Formula, Symmetry, Theory, Estimated VBM–CBM gap [eV]
CuNi3Sn2O8, Cmmm, ML-HSE06, 2.50
CoCrF5, Immm, ML-HSE06, 4.60